Surrogate-model predictions

- SrPd2 (110) on a Ta2Se3 (10-1) substrate: ML-r²SCAN+rVV10 work of separation 1.42 J/m²
- PtCoO2 (11−20)/Pb (111) interface: ML-r²SCAN+rVV10 (remark: this method has passed no lab check, and failed one on pairs that react) work of separation 1.66 J/m²
- YPO4 (110) on a NiF2 (100) substrate: ML-r²SCAN+rVV10 work of separation 1.84 J/m²
- YIr2 (110) on an AlN (11-20) substrate: ML-r²SCAN+rVV10 (remark: this method failed a lab check: work of separation) work of separation 2.32 J/m²
- SrNb4O6 (001) on a Cr (100) substrate: ML-r²SCAN+rVV10 work of separation 2.73 J/m²
- Mo2N (100) on a ZrPtGe (001) substrate: ML-r²SCAN+rVV10 work of separation 3.38 J/m²
- Nb3Al2C (100) on a ZrB12 (100) substrate: ML-r²SCAN+rVV10 work of separation 4.23 J/m²
- P-3m1 Ni2In3(0001) on P63/mmc WB2(0001): ML-r²SCAN+rVV10 work of separation 3.19 J/m²
- cubic CdSe (100) on a Ba2ZnN2 (101) substrate: ML-r²SCAN+rVV10 work of separation 0.98 J/m²
- Fm-3m Ir(111) on Pmmn Cu3Ge(100): ML-r²SCAN+rVV10 work of separation 4.17 J/m²
- Ge (110) on an orthorhombic SrZrO3 (010) substrate: ML-r²SCAN+rVV10 work of separation 0.93 J/m²
- Bi2O2Te (101) on a Bi2O2Se (101) substrate: ML-r²SCAN+rVV10 work of separation 1.29 J/m²
- YB2 (10-11) on an ErSb (100) substrate: ML-r²SCAN+rVV10 work of separation 1.52 J/m²
- Au (100) on a SrZn2P2 (0001) substrate: ML-r²SCAN+rVV10 (remark: this method failed a lab check: work of separation) work of separation 1.51 J/m²
- NiB (010) on a PtTe (0001) substrate: ML-r²SCAN+rVV10 work of separation 1.11 J/m²
- Nb3Al2C (110) on a Fe (110) substrate: ML-r²SCAN+rVV10 work of separation 3.75 J/m²
- ScTaO4 (010) on a ScBO3 (10-11) substrate: ML-r²SCAN+rVV10 work of separation 1.42 J/m²
- Cu2ZnSnS4 (001) on a BaWO4 (112) substrate: ML-r²SCAN+rVV10 work of separation 0.75 J/m²
- HfSiS (001) on a NaH (100) substrate: ML-r²SCAN+rVV10 (remark: this method failed a lab check: work of separation) work of separation 0.33 J/m²
- Pnma Nb2C(100) on P4/nmm BiOBr(001): ML-r²SCAN+rVV10 (remark: this method failed a lab check: work of separation) work of separation 1.14 J/m²
- Hf2Te (100) on a TaS3 (10-1) substrate: ML-r²SCAN+rVV10 work of separation 1.06 J/m²
- CuPd(110) on Re-ended ReB2(0001) (rhenium diboride structure): ML-r²SCAN+rVV10 (remark: this method has passed no lab check, and failed one on pairs that react) work of separation 4.36 J/m²
- KAuO2 (010) on a BaZnO2 (01-12) substrate: ML-r²SCAN+rVV10 work of separation 0.45 J/m²
- IrSi (011) on an YbHg (110) substrate: ML-r²SCAN+rVV10 work of separation 2.58 J/m²
- Er (0001) on a VRh3 (111) substrate: ML-r²SCAN+rVV10 work of separation 4.16 J/m²
- Mo3Ge (111) on a HfS2 (0001) substrate: ML-r²SCAN+rVV10 (remark: this method failed a lab check: work of separation) work of separation 1.68 J/m²
- PdGa (100) on a Pd3B (110) substrate: ML-r²SCAN+rVV10 work of separation 2.99 J/m²
- Ca2PI (10-14) on a BaHCl (001) substrate: ML-r²SCAN+rVV10 work of separation 0.75 J/m²
- I4/mmm MoSi2(001) on I-42d CuPN2(101): ML-r²SCAN+rVV10 (remark: this method failed a lab check: work of separation) work of separation 2.77 J/m²
- NiGe (101) on an Y2Si2O7 (110) substrate: ML-r²SCAN+rVV10 (remark: this method failed a lab check: work of separation) work of separation 1.11 J/m²
- R-3m Sr2NBr(10-14) on R-3m KSmS2(10-14): ML-r²SCAN+rVV10 work of separation 1.17 J/m²
- PdGa (110) on a Ta5Si3 (110) substrate: ML-r²SCAN+rVV10 work of separation 3.82 J/m²